Surrogate-model predictions

Compound & Theory & Remark & Work of interfacial separation [J/m^2] \\
\hline
A15 Nb3Te(110) on top of rhombohedral NdAlO3(01-12) & surrogate r2SCAN+rVV10 & this method failed a lab check: work of separation & 2.03 \\
δ-Ni2Si(001) on top of rhombohedral BaSnF6(10-10) & surrogate r2SCAN+rVV10 & this method failed a lab check: work of separation & 0.46 \\
trigonal NiTe2(0001) on top of rhombohedral RbLaSe2(10-14) & surrogate r2SCAN+rVV10 & this method failed a lab check: work of separation & 0.38 \\
cubic AlAs(110) on top of chalcopyrite MgGeAs2(110) & surrogate r2SCAN+rVV10 & - & 1.68 \\
P63/mmc VP(10-10) on Pm-3m SmRh(100) & surrogate r2SCAN+rVV10 & - & 3.62 \\
rhombohedral LiPb(01-12) on top of hexagonal MoTe2(0001) & surrogate r2SCAN+rVV10 & this method failed a lab check: work of separation & 0.44 \\
SiO2(100) [I-42d] on top of cubic Rb2PtCl6(100) & surrogate r2SCAN+rVV10 & - & 0.33 \\
cubic TaIr3(111) on top of orthorhombic RuGa2(001) & surrogate r2SCAN+rVV10 & this method failed a lab check: work of separation & 4.72 \\